{"formula": "MnHfSnO6", "sg": "P4_2nm, no. 102", "xc": "ML-HSE06", "estimated energy band gap [eV]": 2.81}
{"formula": "ordered BaHf0.125Zr0.875O3", "sg": "P2/m, no. 10", "xc": "ML-HSE06", "estimated energy band gap [eV]": 4.67}
{"formula": "CaFeRuO6", "sg": "P1", "xc": "ML-HSE06", "estimated energy band gap [eV]": 1.37}
{"formula": "Ag2BeGeO4", "sg": "Pbcn, no. 60", "xc": "ML-DD-r2SCANH with spin-orbit coupling", "estimated energy band gap [eV]": 3.05}
{"formula": "KNb3O6", "sg": "I-4", "xc": "ML-HSE06", "estimated energy band gap [eV]": 0.67}
{"formula": "NaLiZrSe3", "sg": "P2_1/m, no. 11", "xc": "ML-HSE06", "estimated energy band gap [eV]": 1.71}
{"formula": "Sr4GeO5", "sg": "I4, no. 79", "xc": "ML-HSE06", "estimated energy band gap [eV]": 3.95}
{"formula": "K3BaCd2F9", "sg": "Pm, no. 6", "xc": "ML-HSE06", "estimated energy band gap [eV]": 6.04}